Machine-learning estimates for real and hypothetical materials

Task: estimate the ML-DFT-r2SCAN result for a neutral O vacancy in Cd2HfGeO6 [P21/c] (O-rich).
Answer: formation energy E_f 4.79 eV